Estimates for ideal, clean interfaces

{"formula": "OsO₂(101)/Os(0001) interface", "xc": "ML-estimated r2SCAN+rVV10", "remark": "this method has passed no lab check, and failed one on pairs that react", "separation work [J/m2]": 3.18}
{"formula": "antifluorite Ir₂P(110) on a cubic MgAl₂O₄(100) substrate", "xc": "ML-estimated r2SCAN+rVV10", "remark": "this method failed a lab check: work of separation", "ideal work of separation (W_sep) [J/m2]": 1.63}
{"formula": "hexagonal LaZn₅(0001) on a rhombohedral Ni₃C(10-14) substrate", "xc": "ML-estimated r2SCAN+rVV10", "ideal work of separation (W_sep) [J/m2]": 3.88}
{"formula": "pyrochlore-type La₂Zr₂O₇(110) on a tetragonal CuGaS₂(110) substrate", "xc": "ML-estimated r2SCAN+rVV10", "ideal work of separation (W_sep) [J/m2]": 0.8}
{"formula": "tetragonal Ta₂Se(001) on a tetragonal AgInS₂(110) substrate", "xc": "ML-estimated r2SCAN+rVV10", "remark": "this method failed a lab check: work of separation", "ideal work of separation (W_sep) [J/m2]": 0.37}
{"formula": "monoclinic HfTe₃(001) on a tetragonal MnGa(001) substrate", "xc": "ML-estimated r2SCAN+rVV10", "ideal work of separation (W_sep) [J/m2]": 1.82}
{"formula": "monoclinic TaSb₂(10-1) on an A15 Nb₃Te(111) substrate", "xc": "ML-estimated r2SCAN+rVV10", "ideal work of separation (W_sep) [J/m2]": 2.36}
{"formula": "P63/mmc WSe2(0001) on Pnma SrZnO2(100)", "xc": "ML-estimated r2SCAN+rVV10", "ideal work of separation (W_sep) [J/m2]": 0.34}
{"formula": "cubic YP(100) on an orthorhombic CaH₂(011) substrate", "xc": "ML-estimated r2SCAN+rVV10", "remark": "this method failed a lab check: work of separation", "ideal work of separation (W_sep) [J/m2]": 0.87}
{"formula": "tetragonal CuBSe₂(110) on a rhombohedral BaTiF₆(01-12) substrate", "xc": "ML-estimated r2SCAN+rVV10", "ideal work of separation (W_sep) [J/m2]": 0.28}
{"formula": "trigonal Ti₆O(0001) on a half-Heusler HoNiSb(110) substrate", "xc": "ML-estimated r2SCAN+rVV10", "remark": "this method failed a lab check: work of separation", "ideal work of separation (W_sep) [J/m2]": 3}
{"formula": "hexagonal BaAgP(11-20) on a rhombohedral Sb₂Te₃(0001) substrate", "xc": "ML-estimated r2SCAN+rVV10", "ideal work of separation (W_sep) [J/m2]": 0.67}